formula & space group & method & shear modulus [GPa] \\
\hline
KSmP$_2$Se$_7$ & #14 & ML-DFT (r2SCAN) & 10.1 \\
Ta$_2$Te$_2$S & #11 & ML-DFT (r2SCAN) & 38.1 \\